Estimates, from a fitted model

compound | ML-estimated fundamental gap [electron volts]
Lu2 Te4 Zn1 0.97
Y2Mn0.4CoPb0.6O6 (#14) 1.39
Dy1 Mo2 O9 Y1 3.34
Cd2 Si1 0.51
ZnGeN1.3O0.7 3.15
La2CoIrO5.75S0.25 0.92
Na0.5Li0.5RhO2 1.79
P2Fe2.92Co0.08Se8 1.06